Please note that all values here are machine-learned estimates of the indicated method's results, not actual calculations or measurements. Some random noise has been added.

The ML-estimated r2SCAN number for the best-site segregation energy of a single Na interstitial where BaSi6 meets Si(001) (remark: an idealized interface) is about -1.85 eV.
The ML-estimated r2SCAN segregation energy (energy change on moving the dopant from inside the semiconductor to its most stable interface site) for an interstitial Sc atom in the interfacial region of TiSi (FeB type)/Ge(110) (remark: an idealized interface) is -2.4 eV.
For the bulk-to-interface transfer energy (dopant energy at the best interface site minus that in the semiconductor) for interstitial Sc in the interfacial region of NiSi/Ge(001) (remark: an idealized interface), the ML-estimated r2SCAN value is -2.3 eV.
For the segregation energy (energy change on moving the dopant from inside the semiconductor to its most stable interface site) of the Ta interstitial at the interface that Si(111) forms with Au (remark: an idealized interface), ML-estimated r2SCAN yields -2.3 eV.
Q: What is the ML-estimated r2SCAN dopant segregation energy (positive if the dopant prefers the semiconductor interior to every interface site) for an interstitial Ti atom at the YSi/SiGe(001) interface (remark: an idealized interface)? A: about -1.57 eV.
The best-site segregation energy (interface minus semiconductor interior) that ML-estimated r2SCAN assigns to a single Ta interstitial sitting between the V3Pt (relaxed from COD 1538794) film and the Ge(111) surface (remark: an idealized interface) is -2.4 eV.
At the ML-estimated r2SCAN level, the segregation energy (energy change on moving the dopant from inside the semiconductor to its most stable interface site) for Ga on the Si sublattice at the Al/Si(110) interface (remark: an idealized interface) is -0.6 eV.
Within ML-estimated r2SCAN, the minimum segregation energy (interface minus semiconductor interior, at the most favourable site) for an interstitial Li atom at the LaZn (relaxed from COD 9008827)/SiGe(110) interface (remark: an idealized interface) comes to -0.57 eV.
Based on ML-estimated r2SCAN, the dopant segregation energy (positive if the dopant prefers the semiconductor interior to every interface site) for the alpha-FeSi2/SiGe(001) interface with the Te-on-Si substitution (remark: an idealized interface) is estimated at about -1.8 eV.
